{"compound": "hexagonal MoC(112̄0) contact to trigonal Mg₃Nb₆O₁₁(112̄0)", "method": "ML-r2SCAN+rVV10 with HSE06 band edges", "remark": "this method failed a lab check", "barrier height ΦBn [eV]": 0.56}
{"compound": "TiSi₂(001) [Fddd] contact to orthorhombic BaSiO₃(001), fit 2", "method": "ML-r2SCAN+rVV10 with HSE06 band edges", "remark": "this method failed a lab check", "barrier height ΦBn [eV]": 1.21}